# A fitted model's guesses for materials that may not exist (not first-principles results)

Formula	Symmetry	Case	Theory	Result
YAg contact to H-terminated diamond(100)	-	-	ML-r2SCAN	interface energy 1.01 J m⁻²
RbTaSi3O9	P-6c2	(11-24) facet	ML-r2SCAN	IP 6.07 eV